# A fitted model's guesses for materials that may not exist (not simulated directly)

formula; space group; method; real part of the refractive index for E ∥ c at 589 nm
Fr3YV2O8; P-3m1; ML-r²SCAN shifted to the HSE06 gap; 1.95
CsAg5S3; Pmma; ML-r²SCAN shifted to the HSE06 gap; 3.00